* CuH15K9Pd2 (100) (P4/mbm), from the bulk band edges: ML-HSE ionization potential 3.95 eV
* AlHgInS4 (100) (I-4), from the bulk band edges: ML-r²SCAN+rVV10 ionization potential 7.24 eV
* AuCs4H3 (111) (Pmmm), from the bulk band edges: ML-HSE ionization potential 2.94 eV
* C12H22GeO14 (001) (C2), from the bulk band edges: ML-HSE ionization potential 6.98 eV
* calcium pyroniobate (Ca2Nb2O7) (P2_1), (10-2)-oriented surface, from the bulk band edges: ML-HSE ionization potential 7.50 eV
* Dy2O2S4ScY (021) (Cm), from the bulk band edges: ML-HSE (remark: 4f levels left out) ionization potential 6.43 eV
* HSSeU (11-26) (R3m), from the bulk band edges: ML-HSE ionization potential 5.98 eV
* Pb2CrTeO6 (P63/mmc), (10-10) surface, from the bulk band edges: ML-r²SCAN+U ionization potential 5.42 eV